# Machine-learning estimates for possibly hypothetical materials (not simulated directly)

Task: estimate the ML-r²SCAN+rVV10 with HSE06 band edges result for the CaF2(111)/4H SiC(10-10) interface.
Answer: valence-band offset (CaF2 minus SiC) -5.01 eV

Task: estimate the ML-r²SCAN+rVV10 with HSE06 band edges result for the rhombohedral Ga2O3(01-12)/AgTcO4(001) interface.
Answer: valence-band offset (Ga2O3 minus AgTcO4) -0.24 eV